# Machine-learning estimates for known or invented materials (not simulated directly)

Compound	Space group	Case	Theory	Remark	Result
ZrSe2 monolayer/ZrN (100) interface	-	-	ML-r²SCAN+rVV10	-	unrelaxed work of separation 1.64 J/m²
LiThBiTe	P-3m1	Al incorporated on the Li sublattice, at the allowed chemical potentials that minimize its formation energy	ML-r²SCAN+rVV10 with HSE06 band edges	further charges may be stable	formation energy with Fermi level in mid gap 0.60 eV
TaRuSi	Pnma	-	ML-r2SCAN	-	phonon-limited resistivity at 300 K 91 μΩ cm
hexagonal Ti5Si3 (0001) on top of tetragonal MnF2 (100)	-	-	ML-r²SCAN+rVV10	this method failed a lab check	work of separation 1.84 J/m²
tetragonal ZnCN2 (110)/rhombohedral Ba3Nb2O8 (0001)	-	-	ML-r²SCAN+rVV10 with HSE06 band edges	-	valence offset (film less substrate) -0.51 eV
interface of Al0.5625Ga0.4375As0.3125P0.6875 with Ga0.125Al0.875As on GaP(001)	-	-	ML-HSE06 + SOC	this method failed a lab check	hole barrier from the first layer into the second -0.25 eV
a-Si<sub>0.61</sub>Al<sub>0.33</sub>Ti<sub>0.06</sub>O<sub>1.598</sub>N<sub>0.158</sub>	-	-	ML-r2SCAN	a learned potential made the glass	formation energy -2.78 eV/atom
Im-3m W(110) on P63/mmc Cr2AlC(0001)	-	-	ML-r²SCAN+rVV10	this method failed a lab check	work of separation 6.10 J/m²
CsGaP2(010)	P2_1/c	-	ML-r2SCAN	-	adsorption energy of H by r2SCAN 0.66 eV
cubic Cu3Au (100)/4H SiC (10-10) interface	-	-	ML-r²SCAN+rVV10 with HSE06 band edges	this method failed a lab check	electron barrier 1.90 eV
Mn2MoSi(221)	Fm-3m	-	ML-r2SCAN	-	surface energy 2.82 J/m²
Sr2MnSnSe3(130)	Cmc2_1	from the bulk band edges	ML-HSE06	-	ionization energy 4.09 eV
Bi2CuSnS5	Cmc2_1	-	ML-HSE06	-	predicted band gap 0.00 eV
AlB2-type YSi2 (11-20)/trigonal SrZn2As2 (0001) interface	-	-	ML-r²SCAN+rVV10 with HSE06 band edges	this method failed a lab check	electron barrier 0.72 eV
V2AsC MAX phase	-	-	ML-r²SCAN, quasi-harmonic to first order	-	mean linear thermal expansion at 300 K by r2SCAN 7.7 10⁻⁶/K
Rb2Zr6O13	C2/m	-	ML-r2SCAN	-	formation energy -3.43 eV per atom
Fe2Cr3O12	P-1	-	ML-r²SCAN+U	without LO-TO splitting	highest zone-center phonon 1031 cm⁻¹
SrRhZn	Pnma	-	ML-r2SCAN	-	mean linear thermal expansion at 300 K 14.5 ppm/K
TiSiGe54	Pc	-	ML-r2SCAN	-	electronic permittivity 17.2
IrSn on top of Ge (001)	-	-	ML-r2SCAN	-	interface energy 0.58 J/m²
Fe (110) on Pt2Si (101)	-	-	ML-r²SCAN+rVV10	this method failed a lab check	work of separation 3.63 J/m²
amorphous ZrO2-Ta2O5-Nb2O5 (molar ratio 83:14:2.9)	-	-	ML-r²SCAN+rVV10	a learned potential made the glass	formation energy -3.47 eV/atom
amorphous Si0.68Ti0.25Y0.07O1.13N0.56	-	-	ML-r2SCAN	a learned potential made the glass	formation energy -2.32 eV/atom
I4/mmm K2HgO2(110) on I41/amd LuVO4(100)	-	-	ML-r²SCAN+rVV10 with HSE06 band edges	-	valence offset (film less substrate) 1.42 eV